## fcc palladium, hafnium dissolved at low concentration
ML-r2SCAN results
E_sol relative to the pure solute element: -3.78 eV

## Fm-3m Pt(111) on I4/mmm Ba2SnO4(001)
ML-r²SCAN+rVV10 with HSE06 band edges results
remark: this method failed a lab check
n-SBH: 1.88 eV